README: all listed values are machine-learned estimates of what the stated method would give and should not be cited as calculations or measurements. Some random noise has been added.

[ML-estimated r2SCAN+rVV10] The work of separation after relaxation for Au(001)/ScB2(10-11) (aluminium diboride structure) with C at a dose of 2.9e14 cm^-2 between film and substrate (remark: this method has passed no lab check, and failed one on pairs that react) is 2.4 J/m2.
The predicted neutral-pair binding energy for the Bi_Al substitutional defect and S at a site normally held by As side by side in zinc-blende AlAs, using ML-estimated HSE06, is about 1.2 eV.
Within the ML-estimated r2SCAN approximation, the bulk-to-interface transfer energy (dopant energy at the best interface site minus that in the semiconductor) for In on the Si sublattice where Y3Au2 meets Si(001) (remark: an idealized interface) takes the value about -1.74 eV.
With ML-estimated r2SCAN, the interfacial segregation energy (energy at the preferred interface site, taking the semiconductor interior as zero) for an extra Sc atom between lattice sites at the interface of BeAu on Si(111) (remark: an idealized interface) is about -1.3 eV.
Entry for Cu(111)/RuO2(100) (rutile structure) with Cl at 0.45 monolayer coverage between film and substrate (remark: not checked against measurements): ML-estimated r2SCAN work of adhesion (energy per area to part the interface into relaxed surfaces, leaving the impurity where the energy is lower) = 0.0 J/m2.
Our ML-estimated r2SCAN estimate of the segregation energy (minimum dopant energy over interface sites minus its energy within the semiconductor) for one C atom in place of a host Si atom at the interface between WB (relaxed from COD 9008954) and Si(110) (remark: an idealized interface) is -0.36 eV.
For the relaxed film-substrate work of separation for an overlayer of Na(110) on N-ended tungsten carbide-type TaN(0001) with 4.5e14 H atoms per square centimetre at the buried interface (remark: not checked against measurements), the ML-estimated r2SCAN value is 1.6 J/m².
The binding energy (drop in energy from two distant neutral defects to one neutral pair) for interstitial Pt immediately neighbouring a single Br atom replacing Se in bulk 2H-WSe2, according to ML-estimated HSE06, is 0.25 eV.
We report the ML-estimated r2SCAN+rVV10 interfacial work of separation for TiN(001) bonded to WC-ended W2C(110) (ζ-Fe2N structure) with O at 3.8 atoms per nm² in between (remark: this method has passed no lab check, and failed one on pairs that react) as about 1.9 J/m2.
